Properties predicted by machine learning for real and hypothetical materials (not first-principles results)

InGaP (In content 75%)/AlGaAs (Al content 25%) heterojunction (substrate: InAs(110)) by ML-HSE06+SOC (remark: this method failed a lab check) → band offset VBM(In0.75Ga0.25P) − VBM(Al0.25Ga0.75As) -0.3 eV
In0.1875Al0.5625Ga0.25N/InAlN (In content 25%) heterojunction (substrate: GaN(0001)) by ML-HSE06+SOC (remark: this method failed a lab check) → band offset VBM(In0.1875Al0.5625Ga0.25N) − VBM(In0.25Al0.75N) 0.0 eV
AlAs/InAlAs (In content 81.25%) heterojunction (substrate: In0.25Ga0.75As(001)) by ML-HSE06+SOC (remark: this method failed a lab check) → band offset VBM(AlAs) − VBM(In0.8125Al0.1875As) -0.6 eV
In0.875Al0.125As/In0.875Al0.125P on GaAs(110) by ML-HSE06+SOC (remark: this method failed a lab check) → band offset VBM(In0.875Al0.125As) − VBM(In0.875Al0.125P) 0.7 eV
Al0.875Ga0.125As0.625Sb0.375/In0.1875Al0.6875Ga0.125As heterojunction (substrate: GaSb(001)) by ML-HSE06+SOC (remark: this method failed a lab check) → band offset VBM(Al0.875Ga0.125As0.625Sb0.375) − VBM(In0.1875Al0.6875Ga0.125As) 0.2 eV
In0.8125Al0.125Ga0.0625As/In0.625Al0.1875Ga0.1875As heterojunction (substrate: InP(001)) by ML-HSE06+SOC (remark: this method failed a lab check) → band offset VBM(In0.8125Al0.125Ga0.0625As) − VBM(In0.625Al0.1875Ga0.1875As) 0.1 eV
Cd0.5625Mg0.4375S/In0.6875Al0.3125P on InP(110) by ML-HSE06+SOC (remark: this method failed a lab check) → band offset VBM(Cd0.5625Mg0.4375S) − VBM(In0.6875Al0.3125P) -1.3 eV
AlP0.9375Sb0.0625/Al0.375Ga0.625As0.0625P0.9375 on GaAs(001) by ML-HSE06+SOC (remark: this method failed a lab check) → band offset VBM(AlP0.9375Sb0.0625) − VBM(Al0.375Ga0.625As0.0625P0.9375) -0.2 eV
Ge/Zn0.6875Cd0.3125S0.625Se0.375 heterojunction (substrate: GaAs(001)) by ML-HSE06+SOC (remark: this method failed a lab check) → band offset VBM(Ge) − VBM(Zn0.6875Cd0.3125S0.625Se0.375) 1.7 eV
GaPSb (Sb content 68.75%)/HgZnS (Hg content 50%) heterojunction (substrate: GaAs(110)) by ML-HSE06+SOC (remark: this method failed a lab check) → band offset VBM(GaP0.3125Sb0.6875) − VBM(Hg0.5Zn0.5S) 1.7 eV
Ge/ZnSeTe (Te content 37.5%) heterojunction (substrate: GaAs(001)) by ML-HSE06+SOC (remark: this method failed a lab check) → band offset VBM(Ge) − VBM(ZnSe0.625Te0.375) 0.9 eV
GaSb/In0.25Al0.75As0.8125P0.1875 heterojunction (substrate: GaAs0.375P0.625(001)) by ML-HSE06+SOC (remark: this method failed a lab check) → band offset VBM(GaSb) − VBM(In0.25Al0.75As0.8125P0.1875) 1.6 eV
InP/GaPSb (Sb content 87.5%) heterojunction (substrate: In0.9375Al0.0625As(110)) by ML-HSE06+SOC (remark: this method failed a lab check) → band offset VBM(InP) − VBM(GaP0.125Sb0.875) -0.9 eV
Al0.5625Ga0.4375As0.1875P0.8125/Al0.375Ga0.625As0.75P0.25 heterojunction (substrate: AlP(001)) by ML-HSE06+SOC (remark: this method failed a lab check) → band offset VBM(Al0.5625Ga0.4375As0.1875P0.8125) − VBM(Al0.375Ga0.625As0.75P0.25) -0.5 eV
GaPSb (Sb content 62.5%)/InGaAs (In content 31.25%) heterojunction (substrate: In0.75Al0.25As(001)) by ML-HSE06+SOC (remark: this method failed a lab check) → band offset VBM(GaP0.375Sb0.625) − VBM(In0.3125Ga0.6875As) 0.3 eV
AlGaAs (Al content 18.75%)/AlAsP (P content 31.25%) heterojunction (substrate: GaAs(001)) by ML-HSE06+SOC (remark: this method failed a lab check) → band offset VBM(Al0.1875Ga0.8125As) − VBM(AlAs0.6875P0.3125) 0.6 eV
HgCdTe (Hg content 62.5%)/Hg0.5Mg0.5S0.25Te0.75 heterojunction (substrate: CdTe(001)) by ML-HSE06+SOC (remark: this method failed a lab check) → band offset VBM(Hg0.625Cd0.375Te) − VBM(Hg0.5Mg0.5S0.25Te0.75) 0.4 eV
Ge/AlAs0.375P0.625 on GaP(001) by ML-HSE06+SOC (remark: this method failed a lab check) → band offset VBM(Ge) − VBM(AlAs0.375P0.625) 1.6 eV
Cd0.75Mg0.25S0.9375Te0.0625/In0.6875Al0.0625Ga0.25As heterojunction (substrate: InP(001)) by ML-HSE06+SOC (remark: this method failed a lab check) → band offset VBM(Cd0.75Mg0.25S0.9375Te0.0625) − VBM(In0.6875Al0.0625Ga0.25As) -1.2 eV
MgS/In0.25Al0.0625Ga0.6875P on ZnSe(001) by ML-HSE06+SOC (remark: this method failed a lab check) → band offset VBM(MgS) − VBM(In0.25Al0.0625Ga0.6875P) -2.1 eV
Hg0.375Mg0.625S/Al0.8125Ga0.1875As0.4375Sb0.5625 on Si0.03125Ge0.96875(110) by ML-HSE06+SOC (remark: this method failed a lab check) → band offset VBM(Hg0.375Mg0.625S) − VBM(Al0.8125Ga0.1875As0.4375Sb0.5625) -1.9 eV
GaAsP (P content 25%)/AlGaAs (Al content 6.25%) heterojunction (substrate: GaAs(001)) by ML-HSE06+SOC (remark: this method failed a lab check) → band offset VBM(GaAs0.75P0.25) − VBM(Al0.0625Ga0.9375As) 0.0 eV
Zn0.4375Cd0.5625S/GaP0.5625Sb0.4375 on GaAs(001) by ML-HSE06+SOC (remark: this method failed a lab check) → band offset VBM(Zn0.4375Cd0.5625S) − VBM(GaP0.5625Sb0.4375) -1.8 eV
In0.8125Al0.1875As0.1875P0.8125/InP on GaAs(001) by ML-HSE06+SOC (remark: this method failed a lab check) → band offset VBM(In0.8125Al0.1875As0.1875P0.8125) − VBM(InP) 0.0 eV